Machine-learning estimates, not calculations

When a Ni₅Ge₃(110) [C2]/Ga₂O₃(100) [C2/m] junction is calculated with surrogate r2SCAN+rVV10 (remark: this method failed a lab check: work of separation), the work of separation is 0.9 J/m².
When a Cu(110) [Fm3̄m]/TiGe₂(111) [Fddd] junction is calculated with surrogate r2SCAN+rVV10, the work of separation is 2.65 J/m².
When a TbZn(111) [Pm3̄m]/TaC(100) [Fm3̄m] junction is calculated with surrogate r2SCAN+rVV10, the work of separation is 2.25 J/m².
We ran surrogate r2SCAN+rVV10 on a TiSi₂(001) [Cmcm]/NiTe₂(0001) [P3̄m1] junction and found that its work of separation is 1.05 J/m².
When B-terminated MoB₂(0001) (rhombohedral MoB₂ structure) covered by Mo(110) is calculated with surrogate r2SCAN+rVV10 (remark: this method has passed no lab check, and failed one on pairs that react), the work of separation is 4.8 J/m².
We ran surrogate r2SCAN+rVV10 on a MoGe₂(101) [Pnma]/ZrO₂(001) [P4₂/nmc] junction (remark: this method failed a lab check: work of separation) and found that its work of separation is 1.21 J/m².
When Pm-3m YPd3(100) on I4/m Ti5Te4(110) is calculated with surrogate r2SCAN+rVV10, the work of separation is 1.97 J/m².
We ran surrogate r2SCAN+rVV10 on an Ir₃Ge₇(100) [Im3̄m]/WN(101̄0) [P6̄m2] junction and found that its work of separation is 1.42 J/m².
When R3m NiS(11-20) on I4/mmm Pt2Si(112) is calculated with surrogate r2SCAN+rVV10, the work of separation is 1.67 J/m².
We ran surrogate r2SCAN+rVV10 on R-3m Ti5Al2C3(0001) on R-3m PtCoO2(01-12) and found that its work of separation is 5.04 J/m².
We ran surrogate r2SCAN+rVV10 on a Ti₅Al₂C₃(0001) [R3̄m]/MnIr(101) [P4/mmm] junction and found that its work of separation is 4.66 J/m².
We ran surrogate r2SCAN+rVV10 on Cmcm CaAg(010) on P41212 TeO2(100) (remark: this method failed a lab check: work of separation) and found that its work of separation is 2.71 J/m².
When a Pt(110) [Fm3̄m]/PaIr₃(110) [Pm3̄m] junction is calculated with surrogate r2SCAN+rVV10, the work of separation is 5.74 J/m².
We ran surrogate r2SCAN+rVV10 on a Cu(100) [Fm3̄m]/CdTe(100) [F4̄3m] junction (remark: this method failed a lab check: work of separation) and found that its work of separation is 1.2 J/m².
We ran surrogate r2SCAN+rVV10 on TiO₂(101) (anatase structure) covered by Os(0001) (remark: this method failed a lab check: a work of adhesion's change between two substrates) and found that its work of separation is 1.23 J/m².
We ran surrogate r2SCAN+rVV10 on a V(100) [Im3̄m]/La₂BiO₂(101) [I4/mmm] junction and found that its work of separation is 2.23 J/m².